Surrogate-model predictions for materials that may not exist (not first-principles results)

According to ML-r2SCAN, rhombohedral ordered RuSe0.25S1.75 (space group R3) has a hole effective mass of 2.5 mₑ. According to ML-r²SCAN+rVV10, orthorhombic KLiAg2Cl4 (space group Pmn21) has a hole effective mass of 1.5 mₑ. At the ML-r2SCAN level, triclinic La3Cu3Sn2Se10 (space group P1) shows a hole effective mass of 1.1 mₑ. At the ML-r²SCAN+rVV10 level, triclinic Ga18O12N6 (space group P-1) shows a hole effective mass of 1.1 mₑ. According to ML-r²SCAN+rVV10, averaged at 300 K, triclinic K4Na2Ca3F12 (space group P1) has an average effective mass of holes of 19 mₑ. According to ML-r²SCAN+U, rhombohedral MgMoF6 (space group R-3) has a hole effective mass of 16 mₑ. According to ML-r²SCAN+U, rhombohedral La2CdMnO6 (space group R-3) has a hole effective mass of 1.7 mₑ. At the ML-r²SCAN+U+rVV10 level, monoclinic MnGeI4 (space group C2/m) shows a hole effective mass of 1.0 mₑ. At the ML-r²SCAN+rVV10 level, monoclinic Rb5ZnCuO4 (space group Cc) shows a hole effective mass of 13 mₑ. At the ML-r²SCAN+rVV10 level, monoclinic RbNa3Zr2Se6 (space group C2/c) shows a hole effective mass of 0.9 mₑ. At the ML-r²SCAN+rVV10 level, Sr4GeP4 (space group P-43n) shows a hole effective mass of 1.3 mₑ. At the ML-r²SCAN+U level, monoclinic CaLaMnTaO6 (space group Pc) shows a hole effective mass of 11 mₑ. According to ML-r²SCAN, without spin-orbit coupling, averaged at 300 K, over all directions, Zn35HgO36 (space group P3m1) has an average effective mass of holes of 2.9 mₑ. At the ML-r2SCAN level, monoclinic Sr2Cu(BO3)2 (space group C2/c) shows a hole effective mass of 5 mₑ. According to ML-r2SCAN, monoclinic Ni2UO2(PO4)2 (space group C2/m) has a hole effective mass of 5 mₑ. At the ML-r²SCAN+U level, monoclinic NiAu2ZrO4 (space group C2/m) shows a hole effective mass of 0.8 mₑ. According to ML-r²SCAN+U, Sr3LiCo4NiBr2O9 (space group Cmme) has a hole effective mass of 4 mₑ. According to ML-r²SCAN+U, averaged at 300 K, Sb2CoMnO6 (space group C2/c) has an average effective mass of holes of 4 mₑ. According to ML-r²SCAN+rVV10, triclinic C19H13ClO (space group P-1) has a hole effective mass of 8 mₑ. At the ML-r2SCAN level, orthorhombic AlPa2V2Se8 (space group Imm2) shows a hole effective mass of 8 mₑ. At the ML-r²SCAN+U level, Y2Be2MnSi2O10 (space group P21/c) shows a hole effective mass of 21 mₑ. At the ML-r²SCAN+rVV10 level, monoclinic Nd2Gd2ZnCdTe8 (space group C2/m) shows a hole effective mass of 0.6 mₑ. At the ML-r²SCAN+U level, rhombohedral Cs2VW3O12 (space group R-3m) shows a hole effective mass of 5 mₑ. According to ML-r2SCAN, monoclinic RbNbO(P2O7) (space group P21/c) has a hole effective mass of 15 mₑ.